C12H10Tl2O (Fmmm) / ML-r²SCAN + SOC / valence-band spin-splitting energy: 0.00 meV